{"formula": "AlₓGa₁₋ₓAs (x = 0.125)–In₀.₃₁₂₅Al₀.₆₈₇₅As₀.₇₅P₀.₂₅ heterointerface on GaAs(001)", "xc": "ML-HSE06 with spin–orbit coupling", "remark": "this method failed a lab check", "conduction band offset E_c(In₀.₃₁₂₅Al₀.₆₈₇₅As₀.₇₅P₀.₂₅) − E_c(Al₀.₁₂₅Ga₀.₈₇₅As) [eV]": 0.09}
{"formula": "Pm-3m LaMg(110) on Fm-3m Na2S(111)", "xc": "ML-r2SCAN+rVV10 with HSE06 band edges", "remark": "this method failed a lab check", "Schottky barrier height for electrons [eV]": 0.29}
{"formula": "amorphous Al43Si38Nb19 oxide", "xc": "ML-r2SCAN with HSE06's shift", "remark": "a learned potential made the glass; this method failed a lab check", "estimated optical gap E_opt from Tauc extrapolation [eV]": 4.61}
{"formula": "BaLaTe₄ (112)", "sg": "No. 51", "xc": "ML-r²SCAN", "E_surf [J/m^2]": 0.37}
{"formula": "Cd₃In₁₆AuC₃O", "sg": "No. 25", "xc": "ML-r²SCAN", "modulus of rigidity [GPa]": 21.0}
{"formula": "Cu₃Sn(100) (Pmmn)/AlN(0001)A (P6₃mc) interface, lattice match 3", "xc": "ML-r2SCAN+rVV10 with HSE06 band edges", "remark": "this method failed a lab check", "Schottky barrier height for electrons [eV]": 2.74}
{"formula": "Pmn21 Cu2HgSiS4(010) on P-4m2 HgCdTe2(001) [zincblende (100)]", "xc": "ML-r2SCAN+rVV10", "remark": "this method failed a lab check", "ideal work of separation (W_sep) [J/m^2]": 0.27}
{"formula": "Hg₂BeTe₃", "sg": "No. 9", "case": "V_Hg defect, in the growth regime where the defect forms most readily", "xc": "ML-r2SCAN+rVV10 with HSE06 band edges", "remark": "further charges may be stable", "formation energy (E_F = E_g/2) [eV]": 0.51}
{"formula": "La₂PdAg₃", "sg": "No. 25", "xc": "ML-r²SCAN", "plasma energy [eV]": 4.14}
{"formula": "In0.75Al0.1875Ga0.0625As0.75Sb0.25/AlAs0.0625Sb0.9375 on GaSb(001)", "xc": "ML-HSE06 with spin–orbit coupling", "remark": "this method failed a lab check", "valence band offset E_v(In₀.₇₅Al₀.₁₈₇₅Ga₀.₀₆₂₅As₀.₇₅Sb₀.₂₅) − E_v(AlAs₀.₀₆₂₅Sb₀.₉₃₇₅) [eV]": -0.02}
{"formula": "Ce₃ZnAlS₇", "sg": "No. 173", "xc": "ML-GGA-PBEsol", "modulus of rigidity [GPa]": 28.0}
{"formula": "CdF₂(110)/Rh(111) interface", "xc": "ML-r2SCAN+rVV10 with HSE06 band edges", "Schottky barrier height for electrons [eV]": 1.06}
{"formula": "Sn₆BiBr₂", "sg": "No. 162", "xc": "ML-r²SCAN", "electron-phonon resistivity at 300 K [μΩ·cm]": 89}
{"formula": "Cu2MgSiSe2S2", "sg": "Fmm2", "case": "Zn on Mg's site", "xc": "ML-DD-RSH-CAM", "remark": "further charges may be stable", "acceptor ionization energy (0/-) [eV]": 2.76}
{"formula": "monolayer ZrS₃ in contact with MoSi₂(110)", "xc": "ML-r2SCAN+rVV10", "W_ad (unrelaxed) [J/m^2]": 1.48}
{"formula": "Al₁₄Cr₁₁Te₂₈As₂ (001)", "sg": "No. 1", "xc": "ML-r2SCAN+rVV10", "workfunction [eV]": 4.48}